Calculated results with some random noise added

approximate r2SCAN gives Cu_Zr bound to a nearest-neighbour Zr vacancy in rock-salt ZrN a long-range migration barrier (in all three dimensions) of 2.9 eV.
approximate HSE06 predicts that the Li_Al-S_N pair in w-AlN has a complex binding energy, Li_Al(-2) + S_N(+1) → Li_Al–S_N(-1) of 2.59 eV.